Values estimated by a neural network for materials that may not exist (not calculations).

Formula, Symmetry, Case, Functional, Remark, Result
ThWO₄(PoO₃), P2₁/c, -, ML-DFT-r2SCAN, -, effective mass of holes 3.9 m_0
YTi₄N₃, P6₃/mmc, -, ML-DFT-r2SCAN, -, room-temperature resistivity 50 μΩ-cm
silver copper sulfide, Pnma, "yttrium replacing copper, under the most favorable growth conditions for the defect", ML-r²SCAN with HSE06 band edges, further charges may be stable, defect formation energy with EF halfway between the VBM and CBM 3.04 eV
Hf4IrAs, P4/mcc, -, ML-DFT-r2SCAN, -, formation energy -0.76 eV per atom
Cd₄InGa₃Ag₄Te₁₂, P3̄, -, "ML-r²SCAN, without spin-orbit coupling, over all directions", -, me* 0.103 m_0
In3Al5O12, Ia-3d, -, "ML-r²SCAN, quasi-harmonic to first order", -, mean linear thermal expansion coefficient at 300 K from r2SCAN 7.5 ppm/K
amorphous Sn54Hf18Te28, -, -, ML-r²SCAN+rVV10, a learned potential made the glass, formation energy -0.13 eV per atom
Ta₂Co contact on ZnS(110), -, -, ML-DFT-r2SCAN, -, specific interfacial energy 0.83 J m⁻²
amorphous Sr0.8Dy0.2O1.1 on GaN, -, -, ML-r²SCAN with hybrid band edges, a learned potential made the glass; this method failed a lab check; 4f levels left out, electron tunneling barrier 1.12 eV
Ba₀.₅Pb₀.₅Hf₀.₂₅Sn₀.₇₅O₃/CaZrO₃ heterojunction on KNbO₃(001), -, -, an ML model of a dielectric-dependent hybrid + spin-orbit coupling, this method failed a lab check, valence-band edge of Ba₀.₅Pb₀.₅Hf₀.₂₅Sn₀.₇₅O₃ above that of CaZrO₃ 0.56 eV
Li₆Ca₂PbO₆, C2/c, -, ML-DFT-r2SCAN, -, effective mass of holes 2.55 m_0
MgAlGaSbAs, P2₁/c, -, ML-DFT-HSE06, -, predicted band gap 0.82 eV
TiFe₅Co₆C₆, P4₂/mmc, -, ML-DFT-r2SCAN, -, formation energy 0.12 eV per atom
GaSb/ZnₓCd₁₋ₓS (x = 0.625) heterojunction on InP(001), -, -, ML-HSE06 + spin-orbit coupling, this method failed a lab check, conduction-band edge of Zn₀.₆₂₅Cd₀.₃₇₅S above that of GaSb -0.48 eV
NbV₂Fe₃Rh₇O₂₆, R3m, -, ML-DFT-HSE06, -, predicted band gap 0.06 eV
Cu3AgP8Ru4O32, Amm2, -, ML-DFT-r2SCAN, -, predicted band gap 0.06 eV